Calculated results with some random noise added

monoclinic ZrO2, Al occupying one Zr site and Al occupying one Zr site side by side by approximate HSE06 (remark: the host may rearrange around Al_Zr–Al_Zr(+1); a lower state of Al_Zr–Al_Zr(+1) may be missing) → (+1/0) level measured from the valence band maximum 1.27 eV
hexagonal La2O3, V_O-V_O complex by approximate HSE06 → transition level above valence band (+2/+1) 3.62 eV
ferroelectric orthorhombic HfO2, complex of Sc substituting for Hf and a Ti atom occupying a Hf site by approximate HSE06 → position of the -1/-2 level above the VBM 4.29 eV
4H-SiC [P63mc], vanadium (V, which isn't a vacancy) on Si's site next to interstitial F by approximate HSE06 → (0/-) charge transition level above the VBM 1.45 eV
alpha-quartz SiO2 [P3221], Sn occupying one Si site paired with a single Zr atom replacing Si at nearest-neighbour distance by approximate HSE06 (remark: the host may rearrange around Sn_Si–Zr_Si(-1)) → 0/-1 charge-state transition energy above the VBM 6.53 eV
bulk hexagonal BN, 1NN complex of the N_B substitutional defect with substitutional N on the B site by approximate HSE06 → +2/+1 level relative to the VBM 0.37 eV
Hf0.5Zr0.5O2 in hafnia's polar orthorhombic form, with Hf and Zr in alternate (001) planes, Sc_Hf-Sr_Hf complex by approximate HSE06 → (0/-1) level measured from the valence band maximum 1.13 eV
cubic diamond (C), O on C's site next to S on C's site by approximate HSE06 (remark: O_C–S_C(-1) has rearranged away from the named sites; O_C–S_C(-2) has rearranged away from the named sites) → -1/-2 level relative to the VBM 4.86 eV
fluorite CaF2, vacancy on the F site beside a vacancy on the Ca site by approximate HSE06 → transition level for 0/-1 relative to the VBM 1.42 eV
α-Al2O3 [R-3c], Ge_Al-H_i pair by approximate HSE06 → position of the +2/0 level above the VBM 4.73 eV
wurtzite GaN, carbon at a gallium site beside substitutional aluminum on the gallium sublattice by approximate HSE06 (remark: at or just beyond a band edge in HSE06) → transition level above valence band (+1/0) 2.73 eV